1. Li24Zr3V2In2O26 (#33): ML-r2SCAN+rVV10 G-modulus 49 GPa
2. YOF (yttrium oxide fluoride) (#129), Ca dopant on an Y site (Ca(Y)): ML-r2SCAN with HSE06 band edges (remark: further charges may be stable) (0/−1) level relative to the valence band maximum 1.2 eV
3. amorphous ITO (Sn:In = 55:45): ML-r2SCAN+rVV10 (remark: a learned potential made the glass) density ρ 6.7 g cm⁻³
4. ZnInSnAs3 (#8), As vacancy (V(As)): ML-r2SCAN+rVV10 with HSE06 band edges (remark: further charges may be stable) (+1/0) level relative to the valence band maximum 0.3 eV
5. Bi3Ru/a-SiO2 gate stack: ML-r²SCAN (remark: a learned potential made the glass) work of separation W_sep without relaxation 0.0 J m⁻²
6. Mg0.0625Zn0.9375Te/GaAs on GaAs(110): ML-HSE06 with spin–orbit coupling (remark: this method failed a lab check) VBM of Mg0.0625Zn0.9375Te relative to GaAs 0.3 eV
7. CaFeIn (#74), (101)-oriented surface: ML-r²SCAN work function φ 2.9 eV
8. amorphous silicon-tellurium-selenium (14 at.% Si, 13 at.% Te and 73 at.% Se): ML-r2SCAN+rVV10 (remark: a learned potential made the glass) density ρ 4.1 g cm⁻³
9. Pb2BiAsF4 (#156): ML-r²SCAN ΔHf -1.8 eV per atom
10. Ca3Bi2O7 (#36): ML-r2SCAN, from the Fermi surface average plasma frequency 1.9 eV
11. Tm2TiO5 (#62), (100)-oriented surface: ML-r²SCAN (remark: 4f levels left out) IP 6.3 eV
12. ZrTeO4 (#15): ML-r²SCAN conduction-band effective mass 1.0 m₀
13. ordered Hf0.5Zr0.5Pt3 (#123), (100)-oriented surface: ML-r²SCAN surface energy 2.3 J m⁻²
14. In0.4375Al0.5625As/In0.1875Al0.625Ga0.1875Sb on InP(001): ML-HSE06 with spin–orbit coupling (remark: this method failed a lab check) CBM of In0.1875Al0.625Ga0.1875Sb relative to In0.4375Al0.5625As 0.3 eV
15. TaRh (#129), (001)-oriented surface: ML-RPBE H adsorption energy (RPBE) -0.2 eV
16. Ti2Ta3Ge4 (#62), (011)-oriented surface: ML-r²SCAN surface energy 1.9 J m⁻²
17. In2AsP(110) with a vanadium nitride overlayer: ML-r²SCAN energy per unit interface area 1.0 J m⁻²
18. amorphous Al-Si-Sr-O (cation ratio Al:Si:Sr = 61:30:9): ML-r2SCAN+rVV10 (remark: a learned potential made the glass) formation energy -3.2 eV per atom
19. 3C-SiC(110) with a platinum ditelluride overlayer: ML-r²SCAN energy per unit interface area 1.9 J m⁻²
20. Li2Cd3Cl8 (R-3m): ML-r²SCAN high-frequency dielectric constant ε∞ (r2SCAN) 3.0
21. Cd7SiN6 (C222): ML-r²SCAN G-modulus 43 GPa
22. film of titanium(10-10) (P63/mmc) on La2TiO5(010) (Pnma), lattice match 2: ML-r2SCAN+rVV10 with HSE06 band edges (remark: this method failed a lab check) electron Schottky barrier 0.7 eV
23. TiTaO4 (#109): ML-r2SCAN+U conduction-band effective mass 2.1 m₀
24. amorphous germanium-tellurium-selenium (34 at.% Ge, 48 at.% Te and 18 at.% Se): ML-HSE06 (remark: a learned potential made the glass) predicted Eg excluding tail states 1.4 eV
25. BeAlAsTe (#31): ML-r2SCAN+rVV10 G-modulus 43 GPa
26. Ca4MgPdSi2 (I4/mcm), (101) surface: ML-PBEsol work function φ 2.9 eV
27. amorphous Al20.6Si18.3O48.3N12.8: ML-HSE06 (remark: a learned potential made the glass) predicted electronic gap counting tail states 4.6 eV
28. Pd4Zn2As (#123), (001)-oriented surface: ML-r²SCAN work function φ 5.2 eV
29. BaPdSc2Se4 (#63), at T = 300 K: ML-r2SCAN+rVV10 lattice thermal conductivity κ_pure of isotopically pure material 1.6 W m-1 K-1
30. LiNbO3 (C2): ML-r²SCAN static dielectric constant κ 23
31. TiRhTaGa (#216): ML-r²SCAN plasma frequency ωp 1.4 eV
32. Cu3Co4 (#223): ML-r²SCAN (remark: without LO-TO splitting) highest-frequency Γ mode without LO–TO splitting 290 cm^-1